Formula  Symmetry  Method  Predicted least direct gap slope with log volume [eV]
Al$_2$O$_7$Rb$_2$Sb$_2$  P$\bar{3}$m1, #164  ML-DFT-r2SCAN  1.46
Sr2LaYIn2Sn2Te10  P-1  ML-r2SCAN+rVV10  2.54
HO$_8$P$_2$Sb  I$\bar{4}$m2, #119  ML-r2SCAN+U  -7.02
Ba$_2$Se$_{15}$Te$_3$Zn$_{16}$  P6$_3$/mmc, #194  ML-r2SCAN+rVV10  -1.33
BaEu2(PO4)2  R-3m  ML-DFT-r2SCAN  0.17
F$_2$O$_4$SSr$_2$  C2/c, #15  ML-DFT-r2SCAN  -5.69
Au$_2$F$_7$K  C2/c, #15  ML-DFT-r2SCAN  0.60
Ge$_2$O$_4$Zr  P4$_2$/mbc, #135  ML-DFT-r2SCAN  1.42
Cs2FeC4O4  Fddd  ML-DFT-r2SCAN  -0.21
ZnLi4O8  Cm  ML-r2SCAN+U  -0.03
Al2In3Ga6Te9Se3  C2/m  ML-r2SCAN+rVV10  1.21
LaN$_5$Si$_3$  P2$_1$2$_1$2$_1$, #19  ML-DFT-r2SCAN  -2.97
BeF$_6$W  R$\bar{3}$, #148  ML-r2SCAN+U  -0.16
Fr2RbGaF6  P-1  ML-DFT-r2SCAN  -5.29
KRbY2TeS3  P3m1  ML-DFT-r2SCAN  1.18
Ba2AlGeP  P21/m  ML-DFT-r2SCAN  0.75
C12H6N18ONa2  C2/c  ML-r2SCAN+rVV10  0.64
K4SbAs3O8F8  R-3m  ML-DFT-r2SCAN  -1.32
AuS$_3$Sb  C2/m, #12  ML-r2SCAN+rVV10  2.50
cubic strontium magnesium tungstate  -  ML-DFT-r2SCAN  -1.00
C4H6CuP3  I-42d  ML-r2SCAN+rVV10  0.83
Bi$_2$Ni$_2$TeTi  I$\bar{4}$2d, #122  ML-DFT-r2SCAN  -0.44
As$_2$BaTe$_2$  P4$_2$mc, #105  ML-r2SCAN+rVV10  2.28
La$_6$O$_{12}$SnSr$_2$  P$\bar{1}$, #2  ML-DFT-r2SCAN  4.36
O$_2$SeTeZr$_2$  P4/nmm, #129  ML-DFT-r2SCAN  1.46
NiV₄BaO₁₀  Pc, no. 7  ML-r2SCAN+U  1.12
BaMg$_5$P$_4$  P$\bar{3}$m1, #164  ML-DFT-r2SCAN  0.14
O$_4$TiTl$_4$  C2, #5  ML-DFT-r2SCAN  1.88
Co$_3$Cr$_4$LaS$_{12}$  Im$\bar{3}$, #204  ML-r2SCAN+U  0.92
C$_6$Cs$_2$MnN$_6$Na  P2$_1$/c, #14  ML-DFT-r2SCAN  0.43
Na3GeTeSe2  P21/c  ML-r2SCAN+rVV10  -0.65